Surrogate-model predictions

## alpha-quartz SiO2 (P3221), nearest-neighbor pair of a lithium atom at an interstitial site and carbon at an oxygen site
ML-estimated HSE06 results
energy lowering upon pairing, C_O(0) + Li_i(+1) → C_O–Li_i(+1): -0.04 eV

## diamond cubic Si (Fd-3m), complex of a Pd_Si substitution and a vacant Si site
ML-HSE06 results
charge-neutral pair binding energy: 2.36 eV

## wurtzite GaN, F_N substitution paired with interstitial Co
surrogate HSE06 results
charge-neutral pair binding energy: 0.84 eV

## bixbyite In2O3 (Ia-3), nearest-neighbor pair of Hf in place of one In atom and Cu substituting for In
ML-estimated HSE06 results
complex binding energy with E_F at the host's own trapped hole's level: -0.18 eV

## periclase (MgO), Fe atom occupying a Mg site paired with Zr at a Mg site
ML-HSE06 results
binding energy of the complex formed via Fe_Mg(+1) + Zr_Mg(+2) → Fe_Mg–Zr_Mg(+3): -0.76 eV

## cuprite Cu2O, interstitial N beside a missing Cu atom
ML-HSE06 results
binding energy (positive if they attract) (between neutral defects): 2.46 eV

## baddeleyite-type HfO2, O monovacancy as a nearest neighbour of the P_Hf substitutional defect
estimated HSE06 results
binding energy associated with P_Hf(+1) + v_O(+2) → P_Hf–v_O(+3): 0.63 eV

## tetragonal rutile SnO2, copper at a tin site beside a C_O substitution
ML-predicted HSE06 results
binding energy of the complex formed via C_O(+2) + Cu_Sn(-3) → C_O–Cu_Sn(-1): 3.97 eV

## anatase TiO2 (I41/amd), substitutional Li on the Ti site directly beside the Na_Ti substitutional defect
surrogate HSE06 results
binding energy of the complex formed via Li_Ti(0) + Na_Ti(-1) → Li_Ti–Na_Ti(-1): 1.2 eV

## hexagonal La2O3 (P-3m1), first-neighbour pair formed by Ca occupying one La site and K on the La sublattice
ML-HSE06 results
binding energy associated with Ca_La(0) + K_La(0) → Ca_La–K_La(0): 0.81 eV

## HfZrO4 (Pc), B on Zr's site next to Y on Hf's site, an ordered alloy
ML-estimated HSE06 results
binding energy with the Fermi level at mid-gap: 0.25 eV

## 4H-SiC, complex of arsenic in place of one silicon atom and nitrogen replacing a silicon atom
estimated HSE06 results
charge-neutral pair binding energy: 1.46 eV